Output of a DFT surrogate for real and hypothetical materials (not simulated directly).

At the ML-r2SCAN+rVV10 level, orthorhombic C2H10BZn (P212121, No. 19) shows a mean electron effective mass of 1.28 electron masses.
At the ML-r2SCAN level, BaCaF4 (R3c) shows a mean electron effective mass of 0.58 electron masses.
At the ML-r2SCAN level, Ba2Sm10O17 (P-1) shows a mean electron effective mass of 0.87 electron masses.
According to ML-r2SCAN, Cs2Sr(SeO3)2 (R-3m) has a mean electron effective mass of 2.30 electron masses.
At the ML-r2SCAN+rVV10 level, monoclinic Na6MgCd3Sb2O12 (P2, No. 3) shows a mean electron effective mass of 0.35 electron masses.
According to ML-r2SCAN+U, trigonal Ca2Mn3Sb3F16 (P312, No. 149) has a mean electron effective mass of 1.27 electron masses.
At the ML-r2SCAN+rVV10 level, triclinic C9H4Cl3IO (P-1, No. 2) shows a mean electron effective mass of 4.7 electron masses.
At the ML-r2SCAN+rVV10 level, orthorhombic Sr7Mg4AsN7 (Ibam, No. 72) shows a mean electron effective mass of 0.70 electron masses.